Estimates from a network trained on simulations (not simulated directly)

[ML-r2SCAN] GaIn3Sc4 [P4/mmm, no. 123], neutral In vacancy (V_In), in the indium-rich limit: formation energy = 1.95 eV
[ML-r2SCAN] LuAgO2 [R-3m, no. 166], neutral O vacancy (V_O), in the oxygen-rich limit: formation energy = 4.72 eV
[ML-r2SCAN] Ru2GaPt [C2221, no. 20], neutral Pt vacancy (V_Pt), in the platinum-rich limit: formation energy = 1.81 eV
[ML-r2SCAN] Zr2SrO5 [Cmmm, no. 65], neutral O vacancy (V_O), in the oxygen-rich limit: formation energy = 6.42 eV